Estimates, from a fitted model

Columns: ML-estimated Young's modulus [GPa]; ML-estimated characteristic Debye temperature [K]; ML-estimated highest phonon frequency [THz]; ML-estimated thermal conductivity [W/(m K)]
C$_5$CrHfTaTiV, 445, 637, 22, 11.5
LuAl, 100, 262, 9.3, 17.0
In$_2$(FeGe)$_3$, 130, 312, 8.7, 3.26
Si$_{0.895}$Ga$_{0.105}$ (Fd-3m), 136, 525, 15, 20.8
Pr$_3$NbO$_7$, 169, 415, 24, 0.93
TaZr, 75, 164, 5.8, 17.9
ZrTa$_2$, 91, 182, 6.4, 16.3
Cr$_{0.06}$V$_{0.94}$C, 443, 901, 21, 26.9
Ag$_4$(SO$_4$)Se (P2$_1$3), 37.9, 193, 27, 0.501
Ir13Si2, 372, 324, 9.8, 22.3
Rh$_{0.75}$Ru$_{0.25}$, 399, 493, 7.1, 118
Li$_{0.6}$B$_{5.4}$O (R-3m), 364, 1205, 34, 34.9
Al$_{1.04}$Lu$_{0.96}$Si$_2$O$_7$, 220, 603, 34, 6.0
Ru$_3$Si, 313, 431, 9.3, 18.6
Er$_3$AlPd, 75, 204, 7.2, 4.58
Ag$_3$Si, 100, 251, 7.6, 48.1
W$_{0.99}$Ti$_{0.01}$, 398, 385, 7.2, 132
Cd$_2$C, 112, 291, 11, 16.7
Al$_2$Au$_2$C$_3$, 131, 293, 32, 14.7
EuFe$_{1.8}$Co$_{0.2}$As$_2$, 92, 247, 8.3, 2.77
Ba4Zr2Al2Se11, 64, 232, 11, 0.71
Ti0.13V0.87C, 468, 932, 22, 25.1
Al$_{0.8}$Ni$_{0.4}$Co$_{5.92}$W$_{0.88}$, 277, 474, 9.9, 15.6
Al$_{0.16}$Sn$_{0.64}$Co$_{6.32}$W$_{0.88}$, 221, 387, 9.0, 12.1
Hf$_3$Zn$_4$Cd$_2$S$_{12}$, 70, 260, 12, 1.49
NbGaMo, 261, 403, 8.7, 15.1
Zr$_5$Ti$_2$Sn$_3$BSe$_2$, 170, 320, 13, 5.0
Fe$_{27}$Co$_{57}$B$_{16}$, 231, 460, 16, 19.6
Hf$_{0.2}$Ti$_{0.8}$N$_{0.98}$, 447, 701, 19, 44.6
Ti$_2$Mn$_3$C$_4$N, 317, 663, 25, 16.3
Ti$_3$Si$_{0.6}$Ge$_{0.4}$C$_2$, 321, 740, 20, 32.5
Ta$_{0.54}$Pd$_{0.3}$Al$_{0.1568}$Ge$_{0.0032}$, 216, 279, 11, 9.3